ML-r2SCAN meta-GGA predicts that Zn2Pd3Hf2 (P-31m, No. 162) has a ħω_p of 3.47 eV. ML-r2SCAN meta-GGA gives the IIn31Se32S16(011) surface (P-1, No. 2) a surface energy γ of 0.25 J m⁻². ML-r2SCAN meta-GGA predicts that the Mn6AgN4(130) surface (Cmcm, No. 63) has a surface energy γ of 1.13 J m⁻². ML-DFT (PBEsol) predicts that SrMgSn (P4/nmm) has a rigidity modulus of 27.3 GPa. ML-HSE06 with spin–orbit coupling predicts that the junction between GaAsSb (Sb fraction 0.8125) and Al0.25Ga0.75As0.5Sb0.5 grown on InAs(001) (remark: this method failed a lab check) has a conduction-band offset (second layer minus the first layer) of 0.03 eV. ML-r2SCAN+U and HSE06 gives monocalcium ferrite (Pmmn, No. 59) an electronic contribution to the dielectric constant of 4.49. ML-r2SCAN+rVV10 gives 1L SnSe2 supported on NiTe2 a W_ad (unrelaxed) of 0.32 J m⁻². ML-r2SCAN meta-GGA gives Ni2GeTe4 (R-3, No. 148) a total (electronic + ionic) dielectric constant of 24.4. ML-r2SCAN+rVV10 with HSE06 band edges gives tetragonal Sr2TiO4(110) on a rhombohedral AgInO2(01-12) substrate a valence-band offset (film minus the substrate) of -0.75 eV. an ML model of a dielectric-dependent hybrid with spin–orbit coupling gives the junction between β-Al1.25In0.25Ga0.5O3 and β-(Al0.625Ga0.375)2O3 grown on β-Ga2O3(001) (remark: this method failed a lab check) a valence-band offset (first layer minus the second layer) of -0.01 eV. an ML model of a learned potential predicts that amorphous Y52Al27Si21 oxynitride with 20% N has a density ρ of 4.21 g cm⁻³. ML-r2SCAN+rVV10 gives Cd3GeAs6 (Pnn2, No. 34) a bulk modulus of 53 GPa. ML-RPBE gives the ZnGaSi3Ni5(114) surface (I4/mmm, No. 139) an energy of chlorine adsorption with the revised Perdew–Burke–Ernzerhof (RPBE) functional of -0.82 eV. an ML model of an optimally tuned hybrid with spin-orbit coupling predicts that CsAs2B3 (Imm2, No. 44) has an estimated energy band gap of 2.17 eV. ML-HSE06 hybrid DFT predicts that Dy_Sr in Sr7ZrB6O18 (R-3, No. 148) (remark: further charges may be stable; 4f levels left out) has an E(+/0) - E_VBM of 4.76 eV. ML-r2SCAN meta-GGA gives Pb3AgSc5 (P63/mcm, No. 193) an estimated energy band gap of 0.00 eV.